{"compound": "amorphous SiO2/HfO2 with a mixed-oxide dipole layer (75% Cs, 25% Sc)", "method": "ML-r²SCAN", "remark": "a learned potential made the glass; this method failed a lab check; the HfO2 is largely crystalline", "gate threshold voltage shift [V]": -1.746}
{"compound": "amorphous SiO2/HfO2 with an oxide layer of 75% Ba and 25% Sm", "method": "ML-r²SCAN", "remark": "a learned potential made the glass; this method failed a lab check; the HfO2 is largely crystalline", "gate threshold voltage shift [V]": -1.187}
{"compound": "amorphous SiO2/HfO2 with a mixed-oxide dipole layer (50% Li, 50% Zr)", "method": "ML-r²SCAN", "remark": "a learned potential made the glass; this method failed a lab check; the HfO2 is largely crystalline", "gate threshold voltage shift [V]": -0.561}
{"compound": "amorphous SiO2/HfO2 with a mixed-oxide dipole layer (75% B, 25% Eu)", "method": "ML-r²SCAN", "remark": "a learned potential made the glass; this method failed a lab check; the HfO2 is largely crystalline", "gate threshold voltage shift [V]": -0.270}
{"compound": "amorphous SiO2/HfO2 with an oxide layer of 75% Sn and 25% Rb", "method": "ML-r²SCAN", "remark": "a learned potential made the glass; this method failed a lab check; the HfO2 is largely crystalline", "gate threshold voltage shift [V]": -0.588}
{"compound": "a-SiO2/a-HfO2 heterostructure with a ternary oxide interlayer of 50 cation% Al and 50 cation% Mg at a cation sheet density of 10.9×10¹⁴ cm⁻²", "method": "ML-r²SCAN", "remark": "a learned potential made the glass; this method failed a lab check; the HfO2 is largely crystalline", "gate threshold voltage shift [V]": -0.129}
{"compound": "TiO_x-inserted amorphous SiO2/HfO2 at a cation dose of 10.9×10¹⁴ cm⁻²", "method": "ML-r²SCAN", "remark": "a learned potential made the glass; this method failed a lab check; the HfO2 is largely crystalline", "gate threshold voltage shift [V]": -0.090}
{"compound": "amorphous SiO2/HfO2 with an oxide layer of 75% Nb and 25% Sn", "method": "ML-r²SCAN", "remark": "a learned potential made the glass; this method failed a lab check; the HfO2 is largely crystalline", "gate threshold voltage shift [V]": -0.217}